These calculated values have been blurred a little, so none is exact.

The value we adopt for the approximate r2SCAN transition level above valence band (-2/-4) of the lanthanum–tungsten complex (La_Hf–W_Hf) in ordered Hf₀.₅Zr₀.₅O₂ (#7, ordered mixed crystal) (remark: some electrons of La_Hf–W_Hf(-4) may be the host's own) is about 3.88 eV.
The approximate r2SCAN value of the partition energy (inside Si0.5Ge0.5 less inside Si) for bismuth occupying Ge or Si lattice sites at the interface of Si₀.₅Ge₀.₅ on (110)-oriented silicon (areal density 1.19 × 10¹⁴ cm⁻²) (remark: the alloy is an ordered stand-in) is about -0.04 eV.
Q: What is the approximate PBE0 transition level above valence band (-2/-3) for the vacancy–hydrogen complex (Vac_Ge–Hᵢ) in tetragonal germanium dioxide (remark: v_Ge–H_i can rearrange into a lower defect)? A: about 2.3 eV.
Approximate HSE06 metastable transition level below conduction band (0/-1) for the lithium–hydrogen complex (Li_Mg–Hᵢ) in MgO (magnesium oxide) (#225): about 0.00 eV.
The predicted valence band offset (Ge less Si0.25Ge0.75) for the interface of Ge on Si0.25Ge0.75(001) (remark: the alloy is an ordered stand-in), using approximate r2SCAN, is 0.30 eV.
As for a Σ5(210) grain boundary in Rh with S in hole 1, the segregation energy per defect with approximate HSE06 (VASP, on a learned potential's structure, coarse mesh) comes out at about -1.98 eV.
The predicted segregation energy (from the interior of AlAs) for In substituting for Al or Ga at the AlAs/GaAs(001) interface (areal density 0.78 × 10¹⁴ cm⁻²), using approximate r2SCAN, is 0.0 eV.
Density functional theory with approximate HSE06 puts the metastable transition level below conduction band (+2/+1) for the fluorine–vacancy complex (F_O–Vac_O) in zircon (ZrSiO₄) at 4.4 eV.
The approximate r2SCAN prediction for the transition level above valence band (+2/+1) of Hf on In's site next to N on O's site in bixbyite In2O3 (Ia-3) is about 0.53 eV.
Density functional theory with approximate HSE06 puts the binding energy (positive if they attract) (F_O(+1) + v_Si(0) → F_O–v_Si(+1)) for F on O's site next to a vacancy of Si in ZrSiO4 (I41/amd) (remark: F_O–v_Si(+1) can rearrange into a lower defect; the host may rearrange around F_O–v_Si(+1); F_O–v_Si can rearrange into a lower defect; v_Si(0) can rearrange into a lower defect; the host may rearrange around v_Si(0); v_Si can rearrange into a lower defect) at 2.04 eV.
